Neural-network predictions for known or invented materials (not first-principles results)

At the ML-r²SCAN+rVV10 level, amorphous Pb51Ga29Zn12In8 oxide (remark: a learned potential made the glass) shows a ρ of 7.2 g/cm³. At the ML-r²SCAN+rVV10 level, Hf0.47Si0.35Al0.18O1.206N0.469 glass (remark: a learned potential made the glass) shows a ρ of 6.4 g/cm³.